Source of all values: a machine-learned model estimating the named method's output, not calculations or measurements. Some random noise has been added.

Estimated relaxed work of separation (cost per unit area of detaching the film, with the impurity on the more favourable face) for Co(0001) on CrB-type VB(111) with S at a coverage of 0.14 ML between them (remark: this method has passed no lab check, and failed one on pairs that react) (estimated r2SCAN+rVV10): 3.7 J/m².
For the Al(111)/molybdenum disilicide-type MoSi2(101) interface after the addition of S at 4.9 atoms per nm² (remark: not checked against measurements), we find the estimated r2SCAN relaxed film-substrate work of separation to be 0.8 J/m².
The estimated r2SCAN+rVV10 relaxed adhesion energy (work per area to split the interface, minimized over which surface keeps the impurity) for Tl(0001) on Ti2N(110) (anti-rutile structure) with 1.10 ML of O trapped beneath the film (remark: this method has passed no lab check, and failed one on pairs that react) is 0.8 J/m2.
Within estimated r2SCAN+rVV10, the interfacial work of separation for the Pd(111)/MoB2(10-14) (rhombohedral MoB2 structure) junction incorporating O at an areal density of 7.1 nm^-2 (remark: this method has passed no lab check, and failed one on pairs that react) comes to 1.7 J/m².
The estimated r2SCAN number for the relaxed work of separation (impurity left on the energetically preferred surface) of the Zn(0001)-on-Ti-ended Ti2AlC(0001) (211 MAX structure) interface carrying 1.2e15 S atoms per square centimetre (remark: not checked against measurements) is about 0.68 J/m2.
As for the Au(111)/delafossite-type PdCoO2(01-12) interface with Mg at 10.4 atoms per nm² (remark: not checked against measurements), the relaxed work of separation (impurity left on the energetically preferred surface) with estimated r2SCAN comes out at 2.5 J/m².
If you need the work of separation for Tl(0001) in contact with lithium metasilicate-type Li2SiO3(100) across an interface containing 6.0e14 O atoms per square centimetre (remark: not checked against measurements), estimated r2SCAN gives 0.2 J/m².
The estimated r2SCAN+rVV10 data give the separation energy per unit area (after relaxation, impurity kept on the side that minimizes the energy) for Pt3Sn(111) on O-ended PdCoO2(0001) (delafossite structure) with 3.4e14 O atoms per square centimetre where the two meet (remark: this method has passed no lab check, and failed one on pairs that react) as 1.9 J/m2.
Turning to the interface between Al(001) and C40-type TaSi2(11-21) containing an amount of O equivalent to 3/4 ML (remark: this method has passed no lab check, and failed one on pairs that react), the estimated r2SCAN+rVV10 work of adhesion (energy per area to part the interface into relaxed surfaces, leaving the impurity where the energy is lower) amounts to 0.9 J/m².
The entry for a film of Pb(111) on molybdenum disilicide-type MoSi2(001) with Mg at a coverage of 0.33 ML at the interface (remark: not checked against measurements) records the estimated r2SCAN work of adhesion (energy per area to part the interface into relaxed surfaces, leaving the impurity where the energy is lower) as 0.9 J/m².
The estimated r2SCAN+rVV10 prediction for the impurity-modified work of separation of NiSi(111) (MnP structure) coated with Bi(0001), with 1.43 ML of Mg at the boundary (remark: this method has passed no lab check, and failed one on pairs that react) is 1.19 J/m2.
Result for Rh(111) in contact with rutile-type OsO2(101) across an interface containing 2/3 ML of Ti (remark: this method has passed no lab check, and failed one on pairs that react), estimated r2SCAN+rVV10 level, impurity-modified work of separation: 4.6 J/m2.
The estimated r2SCAN data give the work of adhesion (energy per area to part the interface into relaxed surfaces, leaving the impurity where the energy is lower) for GaN(10-10) (wurtzite structure) coated with AgMg(110), with a sheet density of 1.3e15 S atoms per cm² at the boundary (remark: not checked against measurements) as 0.3 J/m².
What does estimated r2SCAN+rVV10 give for the relaxed separation work of Fe(110) on rock salt-type TiN(001) with 3.7e14 O atoms per square centimetre between them (remark: this method has passed no lab check, and failed one on pairs that react)? 1.6 J/m2.
